{"formula": "triclinic CaRuSb2Te6", "sg": "P-1", "xc": "ML-DFT (r2SCAN)", "electron density of states mass [m_e]": 0.97}
{"formula": "monoclinic KTaF6 (potassium hexafluorotantalate(V))", "sg": "C2/c", "xc": "ML-r2SCAN+U+rVV10", "widest phonon gap [cm-1]": 122}
{"formula": "orthorhombic Sr3Zn3Al2", "sg": "Cmcm", "xc": "ML-DFT (r2SCAN)", "reflectance (550 nm) [%]": 57.3}
{"formula": "tetragonal La4Ru3Ga16", "sg": "P4/mmm", "xc": "ML-DFT (r2SCAN)", "colour CIELAB (L*)": 79.7}